formula & space group & system & method & solution energy relative to the elemental solute [eV] \\
\hline
cubic Cu & #225 & dilute limit of Pd doping & ML-r2SCAN meta-GGA & -0.3 \\
beta-W & - & dilute limit of Mg doping & ML-r2SCAN meta-GGA & 1.4 \\
hexagonal Ru & #194 & dilute limit of Sb doping & ML-r2SCAN meta-GGA & 1.0 \\
C & P63/mmc & dilute N solute on C's site & ML-r2SCAN+rVV10 & 1.0 \\
hexagonal Hf & #194 & dilute limit of W doping & ML-r2SCAN meta-GGA & 1.4 \\
bcc Ca & - & dilute limit of Pd doping & ML-r2SCAN meta-GGA & -0.8 \\
bcc Mo & - & dilute limit of Ba doping & ML-r2SCAN meta-GGA & 6.2 \\
cubic Ir & #229 & dilute limit of Sc doping & ML-r2SCAN meta-GGA & -2.6 \\
cubic Nb & #229 & dilute limit of S doping & ML-r2SCAN meta-GGA & -1.0 \\
cubic Ta & #229 & dilute limit of Nb doping & ML-r2SCAN meta-GGA & 0.1 \\
cubic Au & #225 & dilute limit of Cu doping & ML-r2SCAN meta-GGA & 0.0 \\